Rough figures, taken from calculations and perturbed at random

MgO in Fm-3m, F incorporated on the O sublattice complexed with a H interstitial defect (F_O–H_i) | approximate HSE06 | E_bind (positive means attraction) for neutral pair from neutral constituents: 4.27 eV
β-Ga2O3 in C2/m, C incorporated on the O sublattice complexed with Cl incorporated on the O sublattice (C_O–Cl_O) | approximate HSE06 | E_bind (positive means attraction) for Fermi level in the middle of the gap: -1.07 eV
cubic In2O3, N incorporated on the O sublattice complexed with Si incorporated on the In sublattice (N_O–Si_In) | approximate HSE06 | E_bind (positive means attraction) for (N_O-Si_In) (q = +3) from N_O (q = +2) + Si_In (q = +1): 0.8 eV
monoclinic HfO2 in P21/c, Ca on Hf's site next to S on O's site | approximate HSE06 | E_bind (positive means attraction) for (Ca_Hf-S_O) (q = -2) from Ca_Hf (q = -2) + S_O (q = 0): 0.19 eV
InGaZnO4 in P2/m, Al incorporated on the Ga sublattice complexed with a Zn-on-Ga antisite (Al_Ga–Zn_Ga), ordered arrangement of the alloy atoms | approximate HSE06 | E_bind (positive means attraction) for (Al_Ga-Zn_Ga) (q = 0) from Al_Ga (q = 0) + Zn_Ga (q = 0): -0.21 eV
anatase (TiO2), N incorporated on the O sublattice complexed with an O vacancy defect (N_O–Vac_O) | approximate HSE06 (remark: N_O–v_O(+1) is lower with its parts further apart; a level of N_O–v_O may be missing) | E_bind (positive means attraction) for neutral pair from neutral constituents: 2.39 eV
2H-WS2 in P63/mmc, vacancy of W next to interstitial H | approximate HSE06 | E_bind (positive means attraction) for Fermi level at the valence band maximum: 1.19 eV
m-ZrO2, C incorporated on the O sublattice complexed with C incorporated on the O sublattice (C_O–C_O) | approximate HSE06 (remark: a level of C_O–C_O may be missing) | E_bind (positive means attraction) for (C_O-C_O) (q = +4) from C_O (q = +1) + C_O (q = +3): 4.9 eV
c-Si, substitutional Al atom complexed with a Co interstitial defect (Al_Si–Co_i) | approximate HSE06 | E_bind (positive means attraction) for Fermi level at the conduction band minimum: 0.71 eV
hafnon (HfSiO4), B incorporated on the Si sublattice complexed with Ti incorporated on the Hf sublattice (B_Si–Ti_Hf) | approximate HSE06 | E_bind (positive means attraction) for neutral pair from neutral constituents: 0.09 eV
CuAu-I ordered InGaAs2 in P-4m2, Te on As's site next to a vacancy of As, an ordered alloy | approximate HSE06 | E_bind (positive means attraction) for (Te_As-Vac_As) (q = +2) from Te_As (q = +1) + Vac_As (q = +1): 0.17 eV
wurtzite GaN, Cd incorporated on the Ga sublattice complexed with O incorporated on the N sublattice (Cd_Ga–O_N) | approximate HSE06 | E_bind (positive means attraction) for Fermi level in the middle of the gap: 1.3 eV
hexagonal La2O3 in P-3m1, Zr incorporated on the La sublattice complexed with a H interstitial defect (Zr_La–H_i) | approximate HSE06 | E_bind (positive means attraction) for (Zr_La-H_i) (q = 0) from Zr_La (q = +1) + H_i (q = -1): 0.69 eV
4H-SiC, Cl incorporated on the C sublattice complexed with an O interstitial defect (Cl_C–O_i) | approximate HSE06 | E_bind (positive means attraction) for neutral pair from neutral constituents: 3.04 eV
zincblende GaAs, N incorporated on the As sublattice complexed with Si incorporated on the As sublattice (N_As–Si_As) | approximate HSE06 | E_bind (positive means attraction) for (N_As-Si_As) (q = -1) from N_As (q = 0) + Si_As (q = -1): 0.37 eV
cubic Y2O3, Al incorporated on the Y sublattice complexed with an O vacancy defect (Al_Y–Vac_O) | approximate HSE06 | E_bind (positive means attraction) for Fermi level at the host's own trapped hole's level: -0.12 eV
alpha-Ge, Sb–vacancy pair (E center) (Sb_Ge–Vac_Ge) | approximate HSE06 | E_bind (positive means attraction) for Fermi level in the middle of the gap: 1.45 eV
2H-AlN, C incorporated on the N sublattice complexed with S incorporated on the N sublattice (C_N–S_N) | approximate HSE06 | E_bind (positive means attraction) for (C_N-S_N) (q = +2) from C_N (q = +1) + S_N (q = +1): -0.05 eV
alpha-quartz GeO2 in P3121, Si on Ge's site next to a vacancy of Ge | approximate HSE06 (remark: Si_Ge–v_Ge(0) has rearranged away from the named sites; the host may rearrange around Si_Ge–v_Ge(0); Si_Ge–v_Ge can rearrange into a lower defect; v_Ge can rearrange into a lower defect) | E_bind (positive means attraction) for Fermi level at the host's own trapped hole's level: 0.48 eV
α-quartz SiO2, Hf incorporated on the Si sublattice complexed with a K interstitial defect (Hf_Si–K_i) | approximate HSE06 (remark: the host may rearrange around Hf_Si–K_i(0)) | E_bind (positive means attraction) for neutral pair from neutral constituents: 1.07 eV
zincblende SiGe, P incorporated on the Si sublattice complexed with a Si vacancy defect (P_Si–Vac_Si), ordered arrangement of the alloy atoms | approximate HSE06 (remark: P_Si–v_Si(+1) can rearrange into a lower defect; P_Si–v_Si can rearrange into a lower defect; P_Si(+1) can rearrange into a lower defect) | E_bind (positive means attraction) for (P_Si-Vac_Si) (q = +1) from P_Si (q = +1) + Vac_Si (q = 0): 0.15 eV
zincblende CdTe in F-43m, tellurium divacancy (Vac_Te–Vac_Te) | approximate HSE06 | E_bind (positive means attraction) for (Vac_Te-Vac_Te) (q = +2) from Vac_Te (q = 0) + Vac_Te (q = +2): 0.54 eV
zincblende GaSb in F-43m, Zn incorporated on the Ga sublattice complexed with a Sb vacancy defect (Zn_Ga–Vac_Sb) | approximate HSE06 (remark: v_Sb can rearrange into a lower defect) | E_bind (positive means attraction) for (Zn_Ga-Vac_Sb) (q = 0) from Zn_Ga (q = -1) + Vac_Sb (q = +1): 0.94 eV
ZrSiO4 in I41/amd, N on O's site next to Y on Zr's site | approximate HSE06 | E_bind (positive means attraction) for (N_O-Y_Zr) (q = -1) from N_O (q = 0) + Y_Zr (q = -1): -0.42 eV